Estimates from a network trained on simulations for real and hypothetical materials:

crystal  symmetry  theory  bulk modulus [GPa]
Ca₂ZnAl₂  C2/m, monoclinic  ML-DFT (r2SCAN)  45.0